These calculated values have been blurred a little, so none is exact

compound & space group & system & method & remark & E_bind for (La_Hf-Sc_Hf)^0 from La_Hf^0 + Sc_Hf^0 (energy released on pairing) [eV] \\
\hline
monoclinic hafnium dioxide & P21/c & hafnium-site scandium neighboring hafnium-site lanthanum (Sc_Hf–La_Hf) & approximate HSE & the host may rearrange around La_Hf–Sc_Hf(0) & 1.03 \\